The following values are all machine-learning estimates of the named functional's results, rather than calculations or measurements. Some random noise has been added.

The entry for the first-neighbour pair formed by the V_Si defect and the Ru-on-Si substitution in 4H-SiC records the ML-estimated HSE06 neutral binding energy (referenced to the two isolated neutral defects, positive if pairing is favoured) as 1.1 eV.
The table lists the ML-estimated HSE06 pairwise binding energy for interstitial Zr paired with the Pt-on-In substitution at nearest-neighbour distance in zinc-blende InP (remark: all defects neutral) as about 1.8 eV.
According to ML-estimated r2SCAN, the minimum segregation energy (interface minus semiconductor interior, at the most favourable site) for an interface between Eu and Si(001) containing a substitutional Te atom (remark: an idealized interface) equals -5.4 eV.
The ML-estimated r2SCAN+rVV10 result for the relaxed film-substrate work of separation of an overlayer of Sn(100) on W2C(111) (ζ-Fe2N structure) with F at 10.2 atoms per nm² at the buried interface (remark: this method has passed no lab check, and failed one on pairs that react) is about 0.6 J/m2.
For an overlayer of Au(111) on BeO(11-20) (wurtzite structure) with Cl at a dose of 2.0e14 cm^-2 at the buried interface (remark: this method failed a lab check: a work of adhesion's change between two substrates), the interfacial work of separation at the ML-estimated r2SCAN+rVV10 level of theory is 0.4 J/m².
Estimated dopant segregation energy for substitutional N on the Ge site sitting between the PdCu (relaxed from COD 9008813) film and the Ge(001) surface (remark: an idealized interface) (ML-estimated r2SCAN): -1.5 eV.
